Machine-learning estimates, not calculations

Within ML-predicted DFT-HSE06, a defect pair of Sc at the C position and F at an interstitial site (Sc_C–F_i) in 4H-SiC (space group P6_3mc, No. 186) (remark: shallow levels aren't counted) is found to have a (-/2-) double acceptor level below the conduction band of 0.68 eV. Al on B's site next to Ta on B's site in h-BN (space group P63/mmc) was studied in surrogate DFT-HSE06, where its pairing energy ((Al_B–Ta_B)^{-} formed from Al_B^{0} + Ta_B^{-}, positive means attraction) equals 1.12 eV.